These calculated values have been blurred a little, so none is exact.

The acceptor ionization energy (0/1−) that approximate HSE06 hybrid DFT assigns to a S-vacancy complex (S_Si–V_Si) in Si-I is 1.2 eV.
Approximate r2SCAN meta-GGA puts the ΔG_seg (bulk → GB) for Y in the Ir matrix (T = 450 K) at about -1.3 eV.
For a system consisting of InP/In0.375Ga0.625As on InP(110), the approximate HSE06+SOC valence band offset E_v(InP) − E_v(In0.375Ga0.625As) is -0.50 eV.
What does approximate r²SCAN (VASP, relaxed) give for the ΔΦ_Bn of B for Ge in the film (site 3, with 5 Ti and 2 Ge as neighbours) at a contact of amorphous Ti0.50(Si,Ge)0.50 on Si0.5Ge0.5, sample 3? about -0.01 eV.
If you need the relative energy of the most stable configuration found at 4.16 Å separation (q = +2, closest pair set to zero) for the Ga-vacancy pair (Ga_Al–V_O) in α-Al2O3 (R-3c), approximate r2SCAN meta-GGA gives 0.04 eV.
For the Sn-for-Si substitution in layer 2 of a-Ti0.50Si0.50/Si interface sample 23 (site 4, NN: 2 Ti + 3 Si), the ΔΦ_Bn at the approximate r²SCAN (VASP, relaxed) level of theory is -0.1 eV.
According to approximate r²SCAN (VASP, relaxed, k points: 4), the energy of segregation from the bulk for substitutional B on Si site 8 (7 Ti and 1 Si neighbors) in the film of the amorphous Ti0.50Si0.50/Si contact (sample 1) equals -0.4 eV.
Estimated ΔG_seg (bulk → GB) for Re in the W matrix (T = 400 K) (approximate r2SCAN meta-GGA): -0.84 eV.
Checked the approximate r²SCAN+rVV10 with HSE06 band edges conduction band offset E_c(InGaSb2) − E_c(RuSi) for a tetragonal InGaSb2(100) [zincblende (110)]/cubic RuSi(100) stack and got -1.3 eV.
The entry for a CoSi/β-Ga2O3(100) Schottky junction (remark: this method failed its lab check) records the approximate r²SCAN with HSE06 band edges barrier height Φ_Bn as 0.72 eV.
Within the approximate HSE06 hybrid DFT approximation, the (1+/0) level relative to the valence band maximum for the Na-vacancy pair (Na_Ca–V_F) in CaF2 (Fm-3m) takes the value 1.1 eV.
The approximate HSE06 hybrid DFT data give the binding energy for neutral pair from neutral constituents (positive means attraction) for the Sc-Ti pair (Sc_Si–Ti_Si) in 4H-SiC (P6_3mc) as -0.2 eV.
In this work, the diffusion barrier in the (1 0 0) plane (upper limit) for N hopping between interstitial positions in orthorhombic YF3 (-3 charge state) (remark: r2SCAN's barrier changed by +0.31 eV from the smaller supercell to the larger, so it may not be converged in the cell's size) at the approximate r2SCAN meta-GGA level is about 1.4 eV.
For the Hf-H pair (Hf_Y–H_i) in C-type Y2O3, the metastable (1+/0) level relative to the valence band maximum expected from approximate HSE06 hybrid DFT is about 1.64 eV.
Our approximate PBE0 estimate of the binding energy for Y_Ge^× + Y_Ge^× → (Y_Ge-Y_Ge)^× (positive means attraction) for the Y-Y pair (Y_Ge–Y_Ge) in alpha-quartz GeO2 (remark: Y_Ge can rearrange into a lower defect) is 2.74 eV.
Entry for Mo-vacancy-assisted migration of Mo-site Si in bcc Mo: approximate r2SCAN meta-GGA formation energy of a vacancy = 3.3 eV.
